README: all listed values are machine-learned estimates of what the stated method would give and should not be cited as calculations or measurements. Some random noise has been added.

Evaluating the relaxed separation work for Sn(100) on Ta-ended aluminium diboride-type TaB2(0001) with 9.1 atoms of O per square nanometre where the two meet (remark: not checked against measurements) with ML-r2SCAN gives 0.2 J/m2.
We report the ML-r2SCAN relaxed work of adhesion for a layer of Ni(111) on a substrate of ilmenite-type ZnTiO3(0001) with H impurities at 6.0e14 cm⁻² sandwiched between them (remark: not checked against measurements) as 0.7 J/m².
Based on ML-HSE06, the binding energy for interstitial Cr immediately neighbouring an extra Ni atom between lattice sites in SiGe, ordered as zinc blende (the real alloy is random) (remark: all defects neutral) is estimated at 0.7 eV.
When the Na interstitial next to the Au_Ge substitutional defect in germanium (remark: all defects neutral) is treated with ML-HSE06, the defect-defect binding energy is 0.96 eV.
Estimated attachment energy (one extra neutral interstitial joining a neutral cluster, positive if bound) for a vacancy whose nearest neighbours include three As in silicon after capturing an interstitial Cr atom (ML-HSE06): 2.17 eV.
The ML-HSE06 value of the binding energy (neutral pair relative to its separate neutral parts, positive if bound) for GaAs (F-43m) with the H interstitial sitting right next to Fe occupying one Ga site is 1.13 eV.
Q: What is the ML-r2SCAN interfacial segregation energy (energy at the preferred interface site, taking the semiconductor interior as zero) for an extra Nb atom between lattice sites at the Si(111) face beneath a layer of Pd (remark: an idealized interface)? A: -2.26 eV.
According to ML-r2SCAN, the segregation energy (best interface site versus semiconductor bulk, negative values favour pile-up) for the CoSi2/Ge(111) interface with substitutional C (remark: an idealized interface) equals about 1.0 eV.
We consider the Pd-on-Si substitution next to Zn on the Si sublattice in SiGe, for which the ML-HSE06 neutral binding energy (referenced to the two isolated neutral defects, positive if pairing is favoured) is 0.5 eV.
The table lists the ML-HSE06 binding energy for interstitial Na and an interstitial Na atom side by side in AlN (P63mc) (remark: all defects neutral) as 2.1 eV.
